Neither calculated nor measured, every value below is a machine-learned model's estimate of what the named method would find. Some random noise has been added.

The segregation energy obtained with ML-r2SCAN meta-GGA for a single C atom replacing Si located at the silicon (110)/Ca5Ge3 boundary (remark: an idealized interface) is -0.5 eV.
ML-HSE06 hybrid DFT predicts the pair binding energy for neutral pair from neutral constituents (> 0 is attractive) for the beryllium–indium complex ($\mathrm{Be_{Si}}$–$\mathrm{In_{Ge}}$) in zinc blende SiGe (alloy in an ordered configuration) to be about 0.2 eV.
The predicted E_bind for neutral defects (energy cost of separating the pair) for Zr on the Zn site next to interstitial Ru in ZnTe (#216), using ML-HSE06 hybrid DFT, is 2.0 eV.
Within ML-r2SCAN meta-GGA, the work of separation (relaxed separated slabs minus the joined interface, per unit area, with the impurity on its preferred side) for the cadmium (0001)-on-baddeleyite-structured hafnium oxide (001) interface carrying 7.6 H atoms per square nanometre (remark: not checked against measurements) comes to 0.19 J/m^2.
The short answer is that the ML-r2SCAN meta-GGA interface segregation energy (lowest-energy interface site minus semiconductor bulk site) for C at a site normally held by Si at the buried interface of TaNi3-covered silicon (001) (remark: an idealized interface) is -0.5 eV.
